Estimates for ideal, clean interfaces

formula  theory  work of separation (WoS) [J m⁻²]
R-3m KErS2(10-14) on I4/mmm La2O2Te(103)  ML-predicted r2SCAN+rVV10  1.1
rhombohedral molybdenum diboride (10-14) grown on trigonal discandium carbide (0001)  ML-predicted r2SCAN+rVV10  3.4
F-43m ScNiSb(110) on I4/mmm Ba2ZrO4(001)  ML-predicted r2SCAN+rVV10  1.3
B2 ErMg (111) grown on tetragonal NbPd3 (001)  ML-predicted r2SCAN+rVV10  3.6